ML estimates:

- ScRhTeO₆ in No. 163: ML-r2SCAN meta-GGA static dielectric constant 13.6
- ruthenium aluminide (110) contact to 1L platinum diselenide: ML-r²SCAN+rVV10 with HSE06 band edges (remark: this method failed a lab check) electron barrier 1.11 eV
- HfSi₂(311) surface in No. 70: ML-r2SCAN meta-GGA work function 4.10 eV
- tantalum(110)–zinc oxide (101̄0) interface: ML-r²SCAN+rVV10 with HSE06 band edges electron barrier -0.27 eV
- CaMn2As2 in I4/mmm: ML-GW (G0W0 from r²SCAN) predicted band gap 0.85 eV
- Cu₂Hg₃Ga₂S₂Cl₆ in No. 2: ML-HSEsol (remark: without LO-TO splitting) highest zone-center phonon 427 cm⁻¹
- Zn₀.₁₂₅Mg₀.₈₇₅S₀.₇₅Te₀.₂₅/Ga₀.₆₂₅In₀.₃₇₅As interface, strained to InP (001): ML-HSE06 + spin-orbit coupling (remark: this method failed a lab check) electron barrier from the first layer into the second -1.08 eV
- Ca₄Cd₃Sn in No. 139: ML-r2SCAN meta-GGA bulk modulus 37.5 GPa